Estimated by a model fitted to DFT

When P63/mmc PtSn(10-10) on Fm-3m Ca(110) is calculated with ML-r2SCAN+rVV10, the separation work is 2.8 J/m^2.
When LaZn5(0001) [P6/mmm] on top of Pt5Se4(001) [P21/c] is calculated with ML-r2SCAN+rVV10, the separation work is 1.9 J/m^2.
When W2B(101) [I4/mcm] on top of AgInSe2(110) [I-42d] is calculated with ML-r2SCAN+rVV10 (remark: this method failed a lab check: work of separation), the separation work is 2.4 J/m^2.
When TaO2(100) [P42/mnm] on top of Ti3Ge(110) [I-4] is calculated with ML-r2SCAN+rVV10, the separation work is 2.2 J/m^2.
When Ag(001) on NaTaO3(120) (orthorhombic perovskite structure) is calculated with ML-r2SCAN+rVV10 (remark: this method failed a lab check: a work of adhesion's change between two substrates), the ideal work of separation (W_sep) is 0.5 J/m^2.
We ran ML-r2SCAN+rVV10 on I4/mmm SnF4(001) on Fm-3m CsF(110) and found that its separation work is 0.3 J/m^2.
We ran ML-r2SCAN+rVV10 on P63/mmc Zr(0001) on P-4m2 AlInAs2(112) [zincblende (110)] (remark: this method failed a lab check: work of separation) and found that its separation work is 2.4 J/m^2.
When InSe(0001) [R3m] on top of SnSe(100) [Pnma] is calculated with ML-r2SCAN+rVV10, the separation work is 0.3 J/m^2.
We ran ML-r2SCAN+rVV10 on R3m Sb2TeSe2(0001) on R-3m Bi2Se3(0001) and found that its separation work is 0.3 J/m^2.
We ran ML-r2SCAN+rVV10 on V(100) [Im-3m] on top of RbTmS2(10-14) [R-3m] (remark: this method failed a lab check: work of separation) and found that its separation work is 1.6 J/m^2.
When ZrNi3(10-11) [P63/mmc] on top of TmOI(001) [P4/nmm] is calculated with ML-r2SCAN+rVV10 (remark: this method failed a lab check: work of separation), the separation work is 1 J/m^2.
We ran ML-r2SCAN+rVV10 on Fm-3m TiN(100) on P6/mmm CoSn(20-21) and found that its separation work is 1.5 J/m^2.
When AuZn(100) [Pm-3m] on top of ThSe(100) [Fm-3m] is calculated with ML-r2SCAN+rVV10, the separation work is 1.7 J/m^2.
We ran ML-r2SCAN+rVV10 on Fd-3m YPt2(111) on P212121 ZnO2H2(010) (remark: this method failed a lab check: work of separation) and found that its separation work is 2.4 J/m^2.
We ran ML-r2SCAN+rVV10 on TiTc(110) [Pm-3m] on top of Li3NbO4(110) [I-43m] (remark: this method failed a lab check: work of separation) and found that its separation work is 1.1 J/m^2.
When MnPS3(001) [C2/m] on top of Ge4As2Te7(0001) [R-3m] is calculated with ML-r2SCAN+rVV10, the separation work is 0.2 J/m^2.
When Im-3m V(110) on Pm-3m TbHg(100) is calculated with ML-r2SCAN+rVV10, the separation work is 3.3 J/m^2.
When LiTl(100) [Pm-3m] on top of Bi2In4S9(100) [P21/m] is calculated with ML-r2SCAN+rVV10 (remark: this method failed a lab check: work of separation), the separation work is 1.2 J/m^2.
We ran ML-r2SCAN+rVV10 on Sb2S3(100) [Pnma] on top of HfSe3(101) [P21/m] and found that its separation work is 0.4 J/m^2.
We ran ML-r2SCAN+rVV10 on Sb2Se3(100) [Pnma] on top of SiSe2(110) [Ibam] and found that its separation work is 0.2 J/m^2.
We ran ML-r2SCAN+rVV10 on Fd-3m YRh2(111) on Pm-3m MgAu(110) and found that its separation work is 2.6 J/m^2.
We ran ML-r2SCAN+rVV10 on AlF3(10-14) [R-3c] on top of K2Te(110) [Fm-3m] and found that its separation work is 0.6 J/m^2.
We ran ML-r2SCAN+rVV10 on YB2(10-10) [P6/mmm] on top of TlInS2(10-12) [P63/mmc] (remark: this method failed a lab check: work of separation) and found that its separation work is 2.1 J/m^2.
When TiRe(100) [Pm-3m] on top of Cu2SiSe3(010) [Cc] is calculated with ML-r2SCAN+rVV10 (remark: this method failed a lab check: work of separation), the separation work is 3.4 J/m^2.
We ran ML-r2SCAN+rVV10 on HfMo2(110) [Fd-3m] on top of Li(100) [Im-3m] and found that its separation work is 2.1 J/m^2.
When TaNi3(001) [Pmmn] on top of Ti2GaN(0001) [P63/mmc] is calculated with ML-r2SCAN+rVV10, the separation work is 5.3 J/m^2.
We ran ML-r2SCAN+rVV10 on ScB2(10-11) [P6/mmm] on top of TaSb2(10-1) [C2/m] and found that its separation work is 1.6 J/m^2.
When Ni(110) [Fm-3m] on top of LaBi(100) [Fm-3m] is calculated with ML-r2SCAN+rVV10, the separation work is 2.6 J/m^2.
When AuSn(10-11) [P63/mmc] on top of SrCaSi(001) [Pnma] is calculated with ML-r2SCAN+rVV10 (remark: this method failed a lab check: work of separation), the separation work is 1.8 J/m^2.
We ran ML-r2SCAN+rVV10 on NiSi2(110) [Fm-3m] on top of Pd7Se2(001) [P21/c] and found that its separation work is 2.6 J/m^2.
When Ti5Si3(10-11) [P63/mcm] on top of Nb2B3(010) [Cmcm] is calculated with ML-r2SCAN+rVV10, the separation work is 4.5 J/m^2.
We ran ML-r2SCAN+rVV10 on MgAu(110) [Pm-3m] on top of ScVO4(110) [I41/amd] (remark: this method failed a lab check: work of separation) and found that its separation work is 0.9 J/m^2.